Surrogate-model predictions (not simulated directly):

With ML-r2SCAN meta-GGA, we obtain for PuNi₃In₆ in Pmmn, orthorhombic a ΔEf of -0.3 eV/atom.
Calculations on Sr₁₀(AsO₄)₆S in P3̄, trigonal with ML-r2SCAN meta-GGA yield an effective hole mass of 26 m_e.
With ML-r2SCAN meta-GGA, we obtain for SrBiPtO6 in P312 (remark: without LO-TO splitting) a maximum zone-center phonon frequency (no LO-TO splitting) of 615 cm-1.
Calculations on the neutral Se vacancy (V_Se) in Ba₄In₂Te₂Se₅ in P4/mbm, tetragonal (Se-rich conditions) with ML-r2SCAN meta-GGA yield a formation energy E_f of 2.4 eV.